Machine-learning estimates, not calculations

## cubic Cu$_{3}$Au(111) on a MAX-phase Ti$_{2}$GaN(10-11) substrate
surrogate r²SCAN+rVV10 results
work of separation: 2.54 J/m²